crystal & symmetry & functional & electron effective mass [m_e] \\
\hline
Sr2ZnBiSb & Cmc21 & ML-r2SCAN+rVV10 & 0.18 \\